Estimated by a model fitted to DFT

ML-estimated r²SCAN+rVV10 predicts that R-3m Sb(0001) on top of Cmcm FeAl6(001) has a work of separation W_sep of 0.98 J/m².
ML-estimated r²SCAN+rVV10 predicts that P4/mmm TiAl(110) on top of I-42d CuGaSe2(110) (remark: this method failed a lab check: work of separation) has a work of separation W_sep of 1.69 J/m².
ML-estimated r²SCAN+rVV10 predicts that P63/mmc AgCoO2(0001) on P63/mmc MoS2(0001) has a work of separation W_sep of 1.2 J/m².
ML-estimated r²SCAN+rVV10 gives Pnnm PtGe2(110) on P-6m2 TaN(10-11) a work of separation W_sep of 3.11 J/m².
ML-estimated r²SCAN+rVV10 gives Pm-3m LuPd(111) on Pm-3m Pd3Sn(111) a work of separation W_sep of 2.88 J/m².
ML-estimated r²SCAN+rVV10 gives Pm-3m TmAu(110) on top of P-3m1 La2O2S(0001) (remark: this method failed a lab check: work of separation) a work of separation W_sep of 1.4 J/m².
ML-estimated r²SCAN+rVV10 gives P6/mmm SrAg5(11-21) on I4/mcm W5Si3(101) a work of separation W_sep of 2.71 J/m².
ML-estimated r²SCAN+rVV10 predicts that Pm-3m LaZn(110) on top of Fm-3m Cu(100) has a work of separation W_sep of 2.61 J/m².
ML-estimated r²SCAN+rVV10 gives I4/mcm W2B(211) on top of P4/mmm BaNb4O6(100) a work of separation W_sep of 3.73 J/m².
ML-estimated r²SCAN+rVV10 predicts that Pt3Sn(111) on top of IrO2(101) (remark: this method has passed no lab check, and failed one on pairs that react) has a work of separation W_sep of 2.2 J/m².
ML-estimated r²SCAN+rVV10 gives Y(0001) on top of Ti-ended Ti5Si3(0001) (remark: this method has passed no lab check, and failed one on pairs that react) a work of separation W_sep of 2.66 J/m².
ML-estimated r²SCAN+rVV10 gives P6_3cm GdInO3(10-10) on top of Pnma YCuS2(100) a work of separation W_sep of 1.03 J/m².
ML-estimated r²SCAN+rVV10 gives NiAl(110) on Ni2B(101) (CuAl2 structure) (remark: this method has passed no lab check, and failed one on pairs that react) a work of separation W_sep of 3.98 J/m².
ML-estimated r²SCAN+rVV10 predicts that Cmcm ZrTe5(010) on top of I4/mmm WSi2(110) has a work of separation W_sep of 0.93 J/m².
ML-estimated r²SCAN+rVV10 gives Fd-3m NdPt2(100) on top of Fm-3m Ir2P(100) a work of separation W_sep of 4.28 J/m².
ML-estimated r²SCAN+rVV10 predicts that Fm-3m ScSb(100) on P-3m1 SrZn2P2(0001) (remark: this method failed a lab check: work of separation) has a work of separation W_sep of 0.79 J/m².
ML-estimated r²SCAN+rVV10 predicts that F-43m BN(100) on top of P4/nmm NdOCl(001) has a work of separation W_sep of 0.42 J/m².
ML-estimated r²SCAN+rVV10 predicts that Fm-3m Rh(110) on P21/m TaS3(10-2) has a work of separation W_sep of 2.16 J/m².
ML-estimated r²SCAN+rVV10 gives R-3m KHoS2(0001) on top of P-3m1 CaMg2Sb2(0001) a work of separation W_sep of 0.57 J/m².
ML-estimated r²SCAN+rVV10 predicts that Pnma Ni2Si(100) on top of F-43m GaP(111)A (remark: this method failed a lab check: work of separation) has a work of separation W_sep of 2.5 J/m².
ML-estimated r²SCAN+rVV10 gives Fm-3m Co2MnAl(111) on top of Fddd TiSi2(001) a work of separation W_sep of 4.33 J/m².
ML-estimated r²SCAN+rVV10 gives P2_13 PdGa(110) on top of P6_3/mmc PtSn(10-10) a work of separation W_sep of 2.38 J/m².
ML-estimated r²SCAN+rVV10 predicts that Pm-3m YbIn(110) on top of P6_3mc Ru7B3(11-20) has a work of separation W_sep of 3.48 J/m².
ML-estimated r²SCAN+rVV10 gives P4/mmm NbIr(110) on top of P6/mmm ThNi2(10-10) a work of separation W_sep of 4.7 J/m².
ML-estimated r²SCAN+rVV10 predicts that Fm-3m Rh(110) on top of Pm-3m Ba3SnO(110) has a work of separation W_sep of 2.1 J/m².
ML-estimated r²SCAN+rVV10 gives Pm-3m TiRe(100) on top of Pm-3m Na3OCl(100) (remark: this method failed a lab check: work of separation) a work of separation W_sep of 2.23 J/m².
ML-estimated r²SCAN+rVV10 predicts that R3m GeTe(11-20) on top of Pbcn Rh2S3(010) has a work of separation W_sep of 1.07 J/m².
ML-estimated r²SCAN+rVV10 gives Ibam Na3AgO2(110) on top of I-42d AgAlSe2(101) a work of separation W_sep of 2.05 J/m².
ML-estimated r²SCAN+rVV10 predicts that Fm-3m Co(111) on top of Fm-3m Co2FeAl(111) has a work of separation W_sep of 4.44 J/m².
ML-estimated r²SCAN+rVV10 predicts that I4/mcm Cr5B3(101) on top of F-43m CuCl(110) (remark: this method failed a lab check: work of separation) has a work of separation W_sep of 2.14 J/m².
ML-estimated r²SCAN+rVV10 gives R-3m Bi3Se4(0001) on top of Fm-3m ZrO2(111) (remark: this method failed a lab check: work of separation) a work of separation W_sep of 0.28 J/m².
ML-estimated r²SCAN+rVV10 gives P6/mmm YB2(11-20) on I4mm BaSrTi2O6(110) [perovskite (100)] (remark: this method failed a lab check: work of separation) a work of separation W_sep of 1.78 J/m².